# Estimates from a network trained on simulations for known or invented materials (not first-principles results)

Compound	Theory	Remark	Ideal work of separation [J/m²]
TmIn3(111)/Ba3P2O8(01-15), coincidence cell 2	ML-r2SCAN+rVV10	this method failed a lab check	0.79
KPrO2(10-14)/PtS2(0001), coincidence cell 2	ML-r2SCAN+rVV10	this method failed a lab check	0.43
WC(10-10)/SnS2(0001)	ML-r2SCAN+rVV10	this method failed a lab check	0.39
Ta3S2(010)/Xe(110)	ML-r2SCAN+rVV10	this method failed a lab check	0.15